- rhombohedral SbSnTe3(10-11) surface in No. 148: ML-r2SCAN+D3 ionization potential 4.8 eV
- amorphous SiAs (atomic ratio Si:As = 54:46): ML-r2SCAN with HSE06's shift (remark: a learned potential made the glass; this method failed a lab check) predicted E_Tauc 1.3 eV
- interface between Ag (001) and Nb2O5 (111) (B-type pentoxide type): ML-r2SCAN+rVV10 with HSE06 band edges electron Schottky barrier 0.5 eV
- PbTiO3/BiAl0.5Y0.5O3 on NdGaO3(001): an ML model of a dielectric-dependent hybrid + spin-orbit coupling (remark: this method failed a lab check) hole barrier from the first layer into the second layer 0.6 eV
- InGaP2 (112) [zincblende (110)] deposited on hexagonal MoTe2 (0001): ML-r2SCAN+rVV10 (remark: this method failed a lab check) work of separation (WoS) 0.3 J/m^2
- P63mc BeO(10-10) on Cmc21 Si2N2O(110): ML-r2SCAN+rVV10 with HSE06 band edges hole barrier from the film into the substrate -1.7 eV
- C2/m CuAl(001) on P-4m2 Ga2AsP(100) [zincblende (110)]: ML-r2SCAN+rVV10 with HSE06 band edges (remark: this method failed a lab check) electron Schottky barrier 1.1 eV
- a-HfSiO4 with a CaMo metal gate: ML-DFT-r2SCAN (remark: a learned potential made the glass; this method failed a lab check) eWF 3.7 eV